The numbers that follow are not calculations or measurements: all are machine-learned estimates of what the specified method would give. Some random noise has been added.

We consider the Ag interstitial at the interface that Si(001) forms with TaPt2 (remark: an idealized interface), for which the estimated r2SCAN dopant segregation energy is -1.7 eV.
Within the estimated r2SCAN approximation, the minimum segregation energy (interface minus semiconductor interior, at the most favourable site) for an extra Cr atom between lattice sites at the interface that Si(110) forms with Gd3Si5 (remark: an idealized interface) takes the value -3.03 eV.
In the case of substitutional In as a nearest neighbour of C at an interstitial site in Si (Fd-3m) (remark: all defects neutral), the defect-defect binding energy from estimated HSE06 is 0.9 eV.
The estimated HSE06 result for the pairing energy (isolated neutral defects minus neutral pair, positive if bound) of the nearest-neighbour pair of C at an interstitial site and the S_i defect in AlAs (F-43m) is 1.8 eV.
Here the defect-pair binding energy (all species neutral, positive for attraction) for a single Ru atom replacing In as a nearest neighbour of Cl at an interstitial site in In2O3 (Ia-3) is given by estimated HSE06 as 1.6 eV.
For a single Mg atom replacing Al in the first coordination shell of one Br atom in place of a host O atom in rhombohedral LaAlO3, estimated HSE06 gives the binding energy (energy released when two neutral defects form a neutral pair) as 4.7 eV.
For the interstitial-to-cluster binding energy of interstitial Ag bound to the Be4V cluster in silicon (remark: all defects neutral), estimated HSE06 yields about 3.2 eV.
In the case of germanium containing Fe at an interstitial site attached to the vacancy-dopant cluster S3V, the interstitial binding energy (relative to the existing neutral cluster and a distant neutral interstitial, positive if bound) from estimated HSE06 is 2.5 eV.
The predicted pair binding strength (energy by which the neutral pair lies below its separate neutral constituents) for a complex of an extra Mn atom between lattice sites and substitutional Ru on the Ge site at nearest-neighbour separation in SiGe, ordered as zinc blende (the real alloy is random), using estimated HSE06, is about 1.84 eV.
The table lists the estimated HSE06 pairing energy (isolated neutral defects minus neutral pair, positive if bound) for the first-neighbour pair formed by the Sb_O substitutional defect and the V_O defect in monoclinic ZrO2 as 3.2 eV.
We consider the 1NN complex of interstitial Fe with interstitial Au in 3C-SiC, for which the estimated HSE06 complex binding energy (sum of the two neutral formation energies minus that of the neutral pair) is 2.6 eV.
Going by estimated HSE06, the defect-pair binding energy (all species neutral, positive for attraction) for ZnSe with Fe at a site normally held by Zn sitting right next to the Sb_Zn substitutional defect should be about 1.3 eV.
For a complex of one vacancy and one Zn and two Te on adjoining lattice sites in germanium, estimated HSE06 gives the total association energy (energy released when the vacancy and all dopants come together, all species neutral) as 5.7 eV.
With estimated r2SCAN, the interfacial segregation energy for Cr at an interstitial site at the boundary between Si(001) and a film of CuAl (remark: an idealized interface) is -1.6 eV.
Question: For the Pt(111)-on-rutile-type IrO2(110) interface carrying S at 7.5 atoms per nm² (remark: this method has passed no lab check, and failed one on pairs that react), what is the interfacial work of separation in estimated r2SCAN+rVV10? Answer: 1.4 J/m2.
